Estimates for ideal, clean interfaces

ML-estimated r2SCAN+rVV10 run on Pm-3m FeCo(110) on I41/amd Mo2N(001) finished: work of separation = 3.57 J/m²
ML-estimated r2SCAN+rVV10 run on Pt₃Si(110)/Sc₂O₂S(0001) interface (remark: this method failed a lab check: work of separation) finished: work of separation = 0.99 J/m²
ML-estimated r2SCAN+rVV10 run on V₃Sb(111)/Ti₂GaN(0001) interface finished: work of separation = 4.09 J/m²
ML-estimated r2SCAN+rVV10 run on Mn₂Au(103)/KH(100) interface (remark: this method failed a lab check: work of separation) finished: work of separation = 0.73 J/m²
ML-estimated r2SCAN+rVV10 run on AgGaTe₂(101)/Ta₂O₅(100) interface finished: work of separation = 0.34 J/m²
ML-estimated r2SCAN+rVV10 run on YPt₃(100)/YCu₅(101̄0) interface finished: work of separation = 4.32 J/m²
ML-estimated r2SCAN+rVV10 run on CuAu(001)/Gd₂BiO₂(101) interface finished: work of separation = 1.63 J/m²
ML-estimated r2SCAN+rVV10 run on ErSb(100)/CuBSe₂(101) interface (remark: this method failed a lab check: work of separation) finished: work of separation = 0.93 J/m²
ML-estimated r2SCAN+rVV10 run on Pm-3m Ti3AlC(110) on P-6m2 TaN(11-20) finished: work of separation = 4.99 J/m²
ML-estimated r2SCAN+rVV10 run on ErMg(100)/LiAlSi(100) interface (remark: this method failed a lab check: work of separation) finished: work of separation = 2.59 J/m²
ML-estimated r2SCAN+rVV10 run on HfO₂(010) [Pbca]/YScO₃(110) interface finished: work of separation = 3 J/m²
ML-estimated r2SCAN+rVV10 run on NdGa₂(101̄1)/Ir₄Si₅(101̄) interface finished: work of separation = 2.6 J/m²
ML-estimated r2SCAN+rVV10 run on Al(111) on TiO2-ended SrTiO3(001) (cubic perovskite structure) (remark: this method failed a lab check: a work of adhesion's change between two substrates) finished: work of separation = 1.37 J/m²
ML-estimated r2SCAN+rVV10 run on Cr₃C(011)/AcOCl(001) interface (remark: this method failed a lab check: work of separation) finished: work of separation = 1.07 J/m²
ML-estimated r2SCAN+rVV10 run on RbLaO₂(0001)/Cs₂TeBr₆(111) interface finished: work of separation = 0.29 J/m²
ML-estimated r2SCAN+rVV10 run on Ba(110) on CeO2(111) (fluorite structure) (remark: this method failed a lab check: a work of adhesion's change between two substrates) finished: work of separation = 2.04 J/m²
ML-estimated r2SCAN+rVV10 run on TbPO₄(110)/LaBO₃(011) interface finished: work of separation = 0.92 J/m²
ML-estimated r2SCAN+rVV10 run on ThSe(100)/Hf₂Si(001) interface finished: work of separation = 2.18 J/m²
ML-estimated r2SCAN+rVV10 run on Zn(0001)/NbTe₄(100) interface finished: work of separation = 0.5 J/m²
ML-estimated r2SCAN+rVV10 run on Fm-3m Pd(111) on Pm-3m YbPd(110) finished: work of separation = 3.44 J/m²
ML-estimated r2SCAN+rVV10 run on Ti₃O(0001)/PbSe(111) interface (remark: this method failed a lab check: work of separation) finished: work of separation = 2.8 J/m²
ML-estimated r2SCAN+rVV10 run on Pm-3m ZrIr3(100) on Pm-3m LaSn3(100) finished: work of separation = 3.52 J/m²
ML-estimated r2SCAN+rVV10 run on Fd-3m LaPt2(111) on Fm-3m Be2C(111) (remark: this method failed a lab check: work of separation) finished: work of separation = 2.01 J/m²
ML-estimated r2SCAN+rVV10 run on TiN(001) on Nb-ended NbB2(0001) (aluminium diboride structure) (remark: this method has passed no lab check, and failed one on pairs that react) finished: work of separation = 3 J/m²
ML-estimated r2SCAN+rVV10 run on MgPd(111)/VB₂(101̄1) interface finished: work of separation = 2.72 J/m²
ML-estimated r2SCAN+rVV10 run on P213 CoSi(111) on Pm-3m ThTe(111) finished: work of separation = 3.16 J/m²
ML-estimated r2SCAN+rVV10 run on Ti₃O(0001)/HgF₂(111) interface (remark: this method failed a lab check: work of separation) finished: work of separation = 6.41 J/m²
ML-estimated r2SCAN+rVV10 run on MgAg(110)/hexagonal NbN(101̄0) interface finished: work of separation = 1.86 J/m²
ML-estimated r2SCAN+rVV10 run on Dy(101̄0)/WC(101̄1) interface finished: work of separation = 3.6 J/m²
ML-estimated r2SCAN+rVV10 run on Nb₃Sn(110)/CaTe(100) interface (remark: this method failed a lab check: work of separation) finished: work of separation = 1.42 J/m²
ML-estimated r2SCAN+rVV10 run on TiAl₃(101)/HfMo₂(111) interface finished: work of separation = 4.56 J/m²
ML-estimated r2SCAN+rVV10 run on MnIr(110)/TiSi₂(010) [Cmcm] interface finished: work of separation = 4.23 J/m²